Values estimated by a neural network for known or invented materials (not calculations)

K$_{3}$YO$_{4}$(OH)$_{2}$·2H$_{2}$O in P2$_{1}$/c
functional: ML-HSE
estimated band gap: 5.1 eV

Hf$_{7}$SnO$_{16}$ in P$\bar{1}$
functional: ML-G0W0 with spin-orbit coupling
estimated band gap: 5.7 eV

Ti9Fe7Ge5O33 in P3
functional: ML-HSE
estimated band gap: 2.0 eV

BaSr$_{2}$Nb$_{6}$F$_{20}$ in C2/c
functional: ML-DD-r2SCANH with spin-orbit coupling
estimated band gap: 3.7 eV

TlNbMgCl6 in C2/c, #15
functional: ML-HSE
estimated band gap: 1.7 eV

Na$_{3}$VCr$_{4}$Se$_{7}$S$_{3}$ in P1
functional: ML-HSE
estimated band gap: 1.3 eV

KAl$_{3}$SnP$_{4}$ in P6$_{3}$mc
functional: ML-HSE
estimated band gap: 1.5 eV

CoHf$_{2}$TaC$_{4}$ in P2/m
functional: ML-HSE
estimated band gap: 0.0 eV

Tl$_{5}$As$_{3}$Te$_{3}$ in Pmm2
functional: ML-QSGW
estimated band gap: 0.4 eV

AgAuI2F2 in C2/c
functional: ML-HSE
estimated band gap: 1.3 eV

pyrochlore Lu$_{2}$Pt$_{2}$O$_{7}$
functional: ML-HSE
estimated band gap: 3.4 eV

K6MgCl8 in P63/mmc
functional: ML-G0W0 with spin-orbit coupling
estimated band gap: 8.1 eV